Surrogate-model predictions

| crystal | symmetry | system | functional | remark | result |
|---|---|---|---|---|---|
| sinoite (N2OSi2) | - | Se-Na pair (Se_O–Na_i) | estimated HSE06 | - | binding energy E_b (Fermi energy at the valence band edge, positive if bound) -0.59 eV |
| rhombohedral FOY | R-3m, rhombohedral | Cr hopping between interstitial positions, rhombohedral, q=0 | ML-HSE06 | - | migration barrier 1.81 eV |
| monoclinic HfO2 | - | Na-Sr pair (NaHf–SrHf) | ML-predicted HSE06 | shallow levels aren't counted | (-1/-3) defect level above the top of the valence band 1.6 eV |
| AlN | - | S-K pair (S_N–K_i) | ML-HSE06 | - | binding energy E_b ((S_N–K_i)^+2 formed from S_N^+1 + K_i^+1, positive if bound) -0.51 eV |